cubic CdF₂(110) with an orthorhombic LaGaO₃(001) overlayer was studied in ML-r2SCAN+rVV10 with HSE06 band edges, where its valence offset (film less substrate) equals 2.82 eV.
Within ML-r2SCAN+rVV10 with HSE06 band edges, I4/mmm Ba4Sb2O(001) on R-3m LaSb5O12(10-14) is found to have a valence offset (film less substrate) of 3.62 eV.
Fd-3m MgRh2O4(111) on P-4m2 InGaP2(100) [zincblende (110)] was studied in ML-r2SCAN+rVV10 with HSE06 band edges, where its valence offset (film less substrate) equals -0.96 eV.
Within ML-r2SCAN+rVV10 with HSE06 band edges, cubic GaSb(110) with an orthorhombic SiS₂(100) overlayer is found to have a valence offset (film less substrate) of -2.44 eV.